Compound & Symmetry & System & Method & E$_f$ [eV] \\
\hline
CrScHf$_2$N$_4$ & #123 & neutral N vacancy defect, N-rich conditions & ML-r2SCAN & 3.14 \\
Ca$_3$Hg$_2$Si$_4$O$_{14}$ & #15 & neutral O vacancy defect, O-rich conditions & ML-r2SCAN+U & 0.42 \\
NbSi2 & Fd-3m & neutral Nb vacancy, Nb-rich & ML-r2SCAN & 3.21 \\
ordered ZnTe$_{0.5}$S$_{0.5}$ & #156 & neutral Zn vacancy defect, Zn-rich conditions & ML-r2SCAN+rVV10 & 1.97 \\
Y$_2$Pt$_3$Ga$_5$ & #36 & neutral Y vacancy defect, Y-rich conditions & ML-r2SCAN & 3.59 \\
Mg$_2$In$_3$AlO$_8$ & #12 & neutral O vacancy defect, O-rich conditions & ML-HSE06 & 4.42 \\
PtBi$_3$As$_2$Se$_2$ & #115 & neutral Pt vacancy defect, Pt-rich conditions & ML-r2SCAN & 0.68 \\
half-Heusler ZrPdSn & - & neutral Sn vacancy defect, Sn-rich conditions & ML-r2SCAN & 4.58 \\